Values estimated by a neural network.

According to ML-r²SCAN, Ir in Al at 900 K has a free energy of segregation to grain boundaries of -0.62 eV.
According to ML-r²SCAN, Ta in the Al matrix (T = 750 K) has a free energy of segregation to grain boundaries of -0.31 eV.
At the ML-r²SCAN level, Nb in Al at 650 K shows a free energy of segregation to grain boundaries of -0.37 eV.
According to ML-r²SCAN, Sc in Co at 500 K has a free energy of segregation to grain boundaries of -0.82 eV.
At the ML-r²SCAN level, I in the Ag matrix (T = 550 K) shows a free energy of segregation to grain boundaries of -0.64 eV.
At the ML-r²SCAN level, K in the Co matrix (T = 550 K) shows a free energy of segregation to grain boundaries of -1.88 eV.
According to ML-r²SCAN, Li in the Ru matrix (T = 550 K) has a free energy of segregation to grain boundaries of -0.51 eV.
According to ML-r²SCAN, Hg in the Au matrix (T = 400 K) has a free energy of segregation to grain boundaries of -0.28 eV.
According to ML-r²SCAN, Ru in Ta at 400 K has a free energy of segregation to grain boundaries of -0.47 eV.
At the ML-r²SCAN level, Cd in the Ir matrix (T = 600 K) shows a free energy of segregation to grain boundaries of -0.81 eV.
At the ML-r²SCAN level, Br in Cu at 700 K shows a free energy of segregation to grain boundaries of -1.12 eV.
At the ML-r²SCAN level, O in the Co matrix (T = 600 K) shows a free energy of segregation to grain boundaries of -1.03 eV.
According to ML-r²SCAN, N in the Pt matrix (T = 600 K) has a free energy of segregation to grain boundaries of -0.37 eV.
According to ML-r²SCAN, Tl in the Mo matrix (T = 500 K) has a free energy of segregation to grain boundaries of -1.38 eV.
At the ML-r²SCAN level, Mn in Ni at 550 K shows a free energy of segregation to grain boundaries of -0.21 eV.
At the ML-r²SCAN level, Li in the W matrix (T = 750 K) shows a free energy of segregation to grain boundaries of -0.82 eV.